Approximate values from a learned model for possibly hypothetical materials.

With ML-DFT-r2SCAN, we obtain for Fe₆₈Zr₁₄Si₉B₉ glass (remark: a learned potential made the glass; the modulus is about 15% above a fully relaxed glass's) a Young's modulus E of 137 GPa.
Calculations on Ni₇₉Ta₆B₁₅ glass with ML-DFT-r2SCAN (remark: a learned potential made the glass; the modulus is about 15% above a fully relaxed glass's) yield a Young's modulus E of 135 GPa.
Calculations on Mg₂₇C₇₃ glass (mass density 2.154 g cm⁻³) with ML-r2SCAN+rVV10 (remark: a learned potential made the glass) yield a Young's modulus E of 152 GPa.
With ML-r2SCAN+rVV10, we obtain for Si₀.₇₃B₀.₂₇O₀.₅₇₄N₀.₈₆₁ glass (remark: a learned potential made the glass) a Young's modulus E of 158 GPa.
With ML-r2SCAN+rVV10, we obtain for Ge₄₃Te₄₄Se₁₃ glass (remark: a learned potential made the glass) a Young's modulus E of 25.7 GPa.
Calculations on amorphous Al89P11 oxide with ML-r2SCAN+rVV10 (remark: a learned potential made the glass) yield a Young's modulus E of 143 GPa.
With ML-r2SCAN+rVV10, we obtain for Hf₀.₅₂Al₀.₂₈Si₀.₂O₀.₉₆₉N₀.₅₉₄ glass (remark: a learned potential made the glass) a Young's modulus E of 159 GPa.
Calculations on (HfO₂)₀.₇₁(PbO)₀.₁₇(TiO₂)₀.₁₂ glass with ML-r2SCAN+rVV10 (remark: a learned potential made the glass) yield a Young's modulus E of 113 GPa.
Calculations on Ge₁₂Te₈₄Se₄ glass with ML-r2SCAN+rVV10 (remark: a learned potential made the glass) yield a Young's modulus E of 18.9 GPa.
With ML-DFT-r2SCAN, we obtain for amorphous Fe40Ti38Hf8B14 (remark: a learned potential made the glass; the modulus is about 15% above a fully relaxed glass's) a Young's modulus E of 122 GPa.
With ML-r2SCAN+rVV10, we obtain for (ZrO₂)₀.₈₂₄(B₂O₃)₀.₀₈₈(P₂O₅)₀.₀₈₈ glass (remark: a learned potential made the glass) a Young's modulus E of 107 GPa.
Calculations on amorphous Zr64H16O20 at 2.114 g/cm³ with ML-r2SCAN+rVV10 (remark: a learned potential made the glass) yield a Young's modulus E of 104 GPa.
Calculations on C₂₅N₂₁S₃₈H₁₆ glass (mass density 2.848 g cm⁻³) with ML-r2SCAN+rVV10 (remark: a learned potential made the glass) yield a Young's modulus E of 135 GPa.
Calculations on Ge₃₀Te₃₉Se₃₁ glass with ML-r2SCAN+rVV10 (remark: a learned potential made the glass) yield a Young's modulus E of 18.6 GPa.
With ML-r2SCAN+rVV10, we obtain for Sn₇Ge₁₉Sb₄₂Se₃₂ glass (remark: a learned potential made the glass) a Young's modulus E of 31.1 GPa.
With ML-DFT-r2SCAN, we obtain for Cu₄₁Fe₃₁Zr₁₅La₁₃ glass (remark: a learned potential made the glass; the modulus is about 15% above a fully relaxed glass's) a Young's modulus E of 68 GPa.